Estimates, from a fitted model

Columns: ML-estimated volume per atom [Å³]; ML-estimated heat of formation [eV/atom]
plutonium rhenium boride (PuReB₃) | 11.3 -0.58
lutetium uranium tin carbide (LuU₂SnC) | 21 -0.43
UNa₄C₈Se₆O₁₀ | 19.6 -1.2